Surrogate-model predictions

{"compound": "hafnium(0001) deposited on aluminum fluoride (10−10)", "method": "ML-predicted r²SCAN+rVV10", "remark": "this method failed a lab check: a work of adhesion's change between two substrates", "interfacial cleavage energy [J m⁻²]": 1.71}
{"compound": "tetragonal AgYTe₂(001) grown on ferroelectric orthorhombic zirconia(100)", "method": "ML-predicted r²SCAN+rVV10", "work of separation (WoS) [J m⁻²]": 0.8}
{"compound": "α-W(100) grown on orthorhombic Fe₃Al₂Si₄(021)", "method": "ML-predicted r²SCAN+rVV10", "work of separation (WoS) [J m⁻²]": 4.73}
{"compound": "hexagonal hafnium(10-11) grown on α-MoB(001)", "method": "ML-predicted r²SCAN+rVV10", "work of separation (WoS) [J m⁻²]": 4.77}